Estimates, from a fitted model

For each compound: ML-estimated elastic constant C12 [GPa]; ML-estimated atomic volume [Å³]
Al0.71In2.13O4 is 120, 11.9
K9TbSe6 is 14, 35
Pd0.1Au0.9 is 150, 16.7
CaAl3 (Pm-3m) is 28, 20
Nb0.2Mo0.8 is 160, 15.9
Cs0.1Rb0.9I is 4.1, 50
FeSbO3 (R-3c) is 110, 12.4
Lu2ZnO4 is 110, 13.4
Mg2SnCo2 is 62, 16.9
Mn0.7Er0.3Fe2 is 72, 13.3
CrAg3N2O8 is 45, 12.4
ZnAlRb2 is 8, 45
CdH2 is 25, 12.4
GeB2W5 is 190, 12.7
Si2N3 is 190, 10.3
ZnGeF6 is 11, 12.1
Ba3Lu7Ge3B3O24 is 80, 13.1
Cr0.8Mn0.2 is 64, 12.1
ZnH2 is 20, 11.1
Mg0.2Ni0.2Co0.192Cu0.008Cd0.2Zn0.2O is 110, 10.8
Br2CsRb (Fm-3m) is 6.0, 42
K3Tc2Br3O16 is 15, 16.1
Mo0.93Fe0.07 is 160, 15.3